1. rhombohedral Hf3Zr3SO2 (R-3): ML-r2SCAN absorption of a small sphere in water (700 to 1350 nm) 4.8 μm²/μm³
2. tetragonal Y3Pd2Pt (P4/mmm): ML-r2SCAN absorption of a small sphere in water (700 to 1350 nm) 7.4 μm²/μm³
3. hexagonal Hf3Zr3CoAs2 (P-62m): ML-r2SCAN absorption of a small sphere in water (700 to 1350 nm) 4.6 μm²/μm³
4. monoclinic Ni2Zn8Sn (C2/m): ML-r2SCAN absorption of a small sphere in water (700 to 1350 nm) 3.1 μm²/μm³
5. monoclinic Ti6Ni5Pd (P2/m): ML-r2SCAN absorption of a small sphere in water (700 to 1350 nm) 6.6 μm²/μm³
6. rhombohedral Sm4MgFe (R-3m): ML-r2SCAN absorption of a small sphere in water (700 to 1350 nm) 5.3 μm²/μm³
7. tetragonal Ca2ScMg5 (I4/mmm): ML-r2SCAN absorption of a small sphere in water (700 to 1350 nm) 5.7 μm²/μm³
8. tetragonal PdPt3 (I4/mmm): ML-r2SCAN absorption of a small sphere in water (700 to 1350 nm) 2.0 μm²/μm³
9. orthorhombic La4BiSb3Rh4Se12 (Pmm2): ML-r2SCAN absorption of a small sphere in water (700 to 1350 nm) 4.2 μm²/μm³
10. orthorhombic Zr5Si2Bi2 (Cmce): ML-r2SCAN absorption of a small sphere in water (700 to 1350 nm) 6.1 μm²/μm³
11. monoclinic Mg4Co2In5 (P2/m): ML-r2SCAN absorption of a small sphere in water (700 to 1350 nm) 2.7 μm²/μm³
12. orthorhombic Al7Zn7Co3C6 (Pmmn): ML-r2SCAN absorption of a small sphere in water (700 to 1350 nm) 5.2 μm²/μm³